Estimated by a model fitted to DFT

[estimated r2SCAN+rVV10] Pm-3m ThRh3(100) on Pnnm CaCl2(010) (remark: this method failed a lab check: work of separation): work of separation = 0.91 J/m²